Approximate values: calculated results with some random noise added.

The approximate r2SCAN (Ansatz, unrelaxed, k points: 2, spin orbit: False) segregation energy from the bulk for the Sb-doped a-Mo0.33Si0.67/Si contact (sample 2, dopant on Si site 4 in plane 2, with 4 Si neighbors) is -0.7 eV.
The segregation energy from the bulk obtained with approximate r2SCAN (VASP, relaxed) for arsenic replacing silicon at site 1 (surrounded by 1 Ge and 3 Si) in atomic layer 5 of sample 4 of an amorphous Ti0.33(Si,Ge)0.67 contact on Si0.5Ge0.5 is about -0.11 eV.
The short answer is that the approximate r2SCAN (VASP, unrelaxed, cells: 4, k points: 2) segregation energy from the bulk for As replacing Ge at site 5 of an amorphous Ti0.33(Si,Ge)0.67 film in contact with Si0.5Ge0.5 (sample 2, coordination: 5 Ti, 1 Ge, 1 Si) is about -0.9 eV.
In the case of As for Si in the film (site 4, with 4 Co and 1 Si as neighbours) at a contact of amorphous Co0.50Si0.50 on Si, sample 2, the segregation energy from the bulk from approximate r2SCAN (VASP, unrelaxed) is -0.2 eV.
For the P-doped a-Ti0.50Si0.50/Si contact (sample 10, dopant on Si site 2 in plane 3, with 4 Si neighbors), we find the approximate r2SCAN (VASP, relaxed) segregation energy from the bulk to be -0.1 eV.
The approximate r2SCAN (VASP, relaxed) prediction for the segregation energy from the bulk of Se for Ge in the film (site 2, with 3 Ti and 2 Ge as neighbours) at a contact of amorphous Ti0.50Ge0.50 on Ge, sample 1 is about -2.81 eV.
